Output of a DFT surrogate (not calculations):

ML-r²SCAN run on Mg3PtO2(BO3)2 (C2/m), (010) surface finished: surface energy = 1.5 J/m2
ML-r²SCAN run on Cu, iridium dissolved at low concentration finished: heat of solution from its element = 0.3 eV
ML-r²SCAN run on Br in the Ag matrix (T = 500 K) finished: free energy of segregation to grain boundaries = -0.6 eV
ML-r2SCAN+rVV10 run on Au(111) on TaB(111) (CrB structure) (remark: this method failed a lab check) finished: work of separation = 3.0 J/m²
ML-r2SCAN+rVV10 with HSE06 band edges run on Tm2Ge3Te6 (C2), Te on Ge's site (remark: further charges may be stable; 4f levels left out) finished: transition level above valence band (0/-1) = 0.7 eV
ML-HSE06 run on GeMgO₄Sr (Imma) finished: predicted band gap = 4.4 eV
ML-r²SCAN run on N₆PbY₃(01-18) surface (R-3) finished: work function = 3.6 eV
ML-HSE06 run on As₂La(010) surface (Cc), from the bulk band edges finished: ionization energy = 3.9 eV
ML-r2SCAN+rVV10 with HSE06 band edges run on 1L-HfSe₂ in contact with Al(110) (remark: this method failed a lab check) finished: electron barrier = 0.2 eV
ML-r²SCAN run on AsTa(111) surface (Cmcm) finished: surface energy = 1.4 J/m2
ML-r2SCAN+rVV10 run on C₈H₉CoNO₆ (P-1) finished: hole mass = 16 m_e
ML-HSE06, on the structure from r2SCAN+rVV10 run on La₂LiS₅Sb (Pnma) finished: electronic permittivity in HSE06 = 7.7